Surrogate-model predictions

Within ML-estimated HSE06, Nb on the Hf site beside substitutional Lu on the Hf sublattice in HfO2 (Pca21) is found to have a E_B (neutral) of 3.51 eV.

Within estimated HSE06, a single Sn atom replacing Si with the Cr_i defect as its nearest neighbour in alpha-quartz SiO2 (P3221) is found to have a neutral binding energy of 1.58 eV.